Calculated results with some random noise added

formula, symmetry, case, theory, remark, result
cubic scandium(III) oxide, -, Si at the Sc position paired with Si at the Sc position (Si(Sc)–Si(Sc)), approximate HSE06, -, "Eb (Si(Sc)^{1+} + Si(Sc)^{1+} ⇌ (Si(Sc)–Si(Sc))^{2+}, isolated defects minus complex) 0.33 eV"
HfO2 (hafnium dioxide), "Pca21, orthorhombic", "migration of the Mg(Hf)–Vac(Hf) pair, polar orthorhombic, charge state -6", approximate HSE06, "The guest and the vacancy have formal charges of one sign, so they may repel, and be kept together only by the definition", E_mig along [0 0 1] 2.59 eV